Estimates for ideal, clean interfaces

{"compound": "Pm-3m LaSn3(111) with a Pbcn W2C(101) overlayer", "method": "surrogate r2SCAN+rVV10", "separation work [J m⁻²]": 2.97}
{"compound": "P6_3/mmc Ti3AlC2(0001) with a Pm-3m Ti3AlC(100) overlayer", "method": "surrogate r2SCAN+rVV10", "separation work [J m⁻²]": 3.91}
{"compound": "Pm-3m LuMg(110) on Im-3m Ta(110)", "method": "surrogate r2SCAN+rVV10", "separation work [J m⁻²]": 3.15}
{"compound": "TiAl(101)/B-terminated ZrB2(0001)", "method": "surrogate r2SCAN+rVV10", "remark": "this method has passed no lab check, and failed one on pairs that react", "ideal work of separation (W_sep) [J m⁻²]": 5.54}
{"compound": "Immm Nb3B4(101) on P-6m2 NbN(10-10)", "method": "surrogate r2SCAN+rVV10", "separation work [J m⁻²]": 2.51}
{"compound": "Fm-3m Rh(100) with a Fm-3m VN(100) overlayer", "method": "surrogate r2SCAN+rVV10", "separation work [J m⁻²]": 3.23}
{"compound": "Fd-3m YNi2(100) with a Cmcm ZrGe2(010) overlayer", "method": "surrogate r2SCAN+rVV10", "separation work [J m⁻²]": 3.09}
{"compound": "Pm-3m YbHg(110) with a Fm-3m HfB12(111) overlayer", "method": "surrogate r2SCAN+rVV10", "separation work [J m⁻²]": 3.27}
{"compound": "CoAl(110) on Ta-ended TaB2(0001) (aluminium diboride structure)", "method": "surrogate r2SCAN+rVV10", "remark": "this method has passed no lab check, and failed one on pairs that react", "ideal work of separation (W_sep) [J m⁻²]": 4.95}
{"compound": "Cmcm ZrGe2(001) with a Fm-3m CoSi2(110) overlayer", "method": "surrogate r2SCAN+rVV10", "separation work [J m⁻²]": 2.52}
{"compound": "P4/nmm LaCuOS(001) with a C2/m Al2O3(100) overlayer", "method": "surrogate r2SCAN+rVV10", "separation work [J m⁻²]": 0.77}
{"compound": "Pnma YScO3(001) with an Ibam SiS2(010) overlayer", "method": "surrogate r2SCAN+rVV10", "separation work [J m⁻²]": 0.4}
{"compound": "P2_1/c LaVO4(001) with a P6_422 TaSi2(10-10) overlayer", "method": "surrogate r2SCAN+rVV10", "remark": "this method failed a lab check: work of separation", "separation work [J m⁻²]": 1.63}
{"compound": "P21/c Ba2TiO4(010) on I41/amd YVO4(110)", "method": "surrogate r2SCAN+rVV10", "separation work [J m⁻²]": 1.21}
{"compound": "I-42d CdSiAs2(110) with a P4/mmm Sr2Nb5O9(001) overlayer", "method": "surrogate r2SCAN+rVV10", "remark": "this method failed a lab check: work of separation", "separation work [J m⁻²]": 1.08}
{"compound": "P42/mnm CrO2(100) on P63/m Ti3Se4(10-10)", "method": "surrogate r2SCAN+rVV10", "separation work [J m⁻²]": 2.29}
{"compound": "Pnma NiSi(111) with a P6_3/mmc Pm(0001) overlayer", "method": "surrogate r2SCAN+rVV10", "separation work [J m⁻²]": 3.47}
{"compound": "P6_3/mmc AuSn(0001) with a Fm-3m Au(111) overlayer", "method": "surrogate r2SCAN+rVV10", "separation work [J m⁻²]": 1.87}
{"compound": "P6_3/mmc CaIn2P2(0001) with an I4/mcm TiSb2(112) overlayer", "method": "surrogate r2SCAN+rVV10", "remark": "this method failed a lab check: work of separation", "separation work [J m⁻²]": 1.57}
{"compound": "I4/mmm TiAl3(112) on Pm-3m NdCd(110)", "method": "surrogate r2SCAN+rVV10", "separation work [J m⁻²]": 2.22}
{"compound": "Pnma CuSbS2(001) with a Pnma InSbS3(001) overlayer", "method": "surrogate r2SCAN+rVV10", "separation work [J m⁻²]": 0.35}
{"compound": "I4/mcm TlInSe2(100) with a R-3m Pt2Te3(0001) overlayer", "method": "surrogate r2SCAN+rVV10", "remark": "this method failed a lab check: work of separation", "separation work [J m⁻²]": 0.29}
{"compound": "P4/nmm HfSiS(001) with a C2/m NbAs2(20-1) overlayer", "method": "surrogate r2SCAN+rVV10", "separation work [J m⁻²]": 0.87}
{"compound": "Fm-3m AcH2(111) with an Im-3m Fe(110) overlayer", "method": "surrogate r2SCAN+rVV10", "separation work [J m⁻²]": 2.11}